# Approximate values from a learned model for known or invented materials

Formula & Symmetry & System & Theory & Remark & Result \\
\hline
InLaSnS4 & No. 11 & - & ML-r2SCAN+rVV10 & - & effective mass (holes) 0.75 m_e \\
Ti3SrO4 & No. 194 & neutral O vacancy (V_O), O-rich chemical potentials & ML-DFT (r2SCAN) & - & defect formation energy 5.97 eV \\
Hf5Sn3 in contact with AlGaSb2(110) & - & - & ML-DFT (r2SCAN) & - & interfacial energy per unit area (γ_int) 0.47 J m⁻² \\
AlNiTh & No. 189 & - & ML-DFT (r2SCAN) & - & E_form -0.57 eV per atom \\
Zr5Y2N8 & No. 166 & vacancy-mediated N self-diffusion, path: the easiest & ML-r2SCAN on a learned potential's paths & - & migration barrier 2.30 eV \\
Pm-3m PrMg(100) on Pna21 ZnGeN2(120) & - & - & ML-r2SCAN+rVV10 with HSE06 band edges & this method failed a lab check; 4f levels left out & Schottky barrier height for electrons 1.08 eV \\
YGa2(10-11) (P6/mmm) contact to SiC2N4(111) (Pn-3m) & - & - & ML-r2SCAN+rVV10 with HSE06 band edges & this method failed a lab check & Schottky barrier height for electrons 2.37 eV \\
GaPd2Th & No. 225 & - & ML-r2SCAN+rVV10 & - & incompressibility 130 GPa \\